Estimates only: a machine-learned model predicted what each named method would give, and no value below is a calculation or measurement. Some random noise has been added.

Note on a vacancy whose nearest neighbours include one Ga in diamond cubic Si (Fd-3m) with a single tantalum interstitial attached: trapping energy (energy released when the neutral cluster binds one more neutral interstitial) with ML-estimated HSE06 is 2.8 eV.
The predicted E_bind (neutral pair from neutral constituents, positive if bound) for the Cl–Mn complex (Clᵢ–Mnᵢ) in germanium, using ML-estimated HSE06, is 0.6 eV.
At the ML-estimated HSE06 level, the binding energy for neutral pair from neutral constituents (> 0 is attractive) for the (Zn<sub>i</sub> + C<sub>i</sub>) complex in Si is 1.69 eV.
ML-estimated HSE06 puts the incremental interstitial binding energy for one platinum atom in an interstitial position added to a vacancy with one Bi on neighbouring lattice sites in diamond cubic Si (#227) (remark: all defects neutral) at 3.5 eV.
For the Ta_{Si}-Ni_{i} complex in diamond cubic elemental silicon, the pair binding energy (neutral defects, positive = bound) at the ML-estimated HSE06 level of theory is 2.1 eV.
For the binding energy (positive if they attract) (between neutral defects) of a defect pair of a N substitutional and a Te substitutional in diamond cubic Si (No. 227), ML-estimated HSE06 yields 2.63 eV.
System: Ca on Si's site next to interstitial B in diamond cubic Si (Fd-3m); functional: ML-estimated HSE06; binding energy E_b for neutral pair from neutral constituents (isolated defects minus complex): 2.9 eV.
The Eb (> 0 is attractive) for neutral pair from neutral constituents that ML-estimated HSE06 assigns to the zinc-arsenic pair (Zn(Si)–As(Si)) in Si is 1.86 eV.
Result for the dopant-decorated vacancy Al3V in diamond-cubic Ge (Fd-3m) (remark: all defects neutral), ML-estimated HSE06 level, total vacancy-dopant binding energy: 1.6 eV.
In ML-estimated HSE06, the neutral-interstitial binding energy associated with the vacancy-centred In2V cluster in silicon-I with an interstitial nitrogen atom attached is 3.7 eV.
The entry for Ti on Si's site next to interstitial Na in diamond cubic Si (Fd-3m) records the ML-estimated HSE06 E_b (> 0 is attractive) for neutral pair from neutral constituents as 0.8 eV.
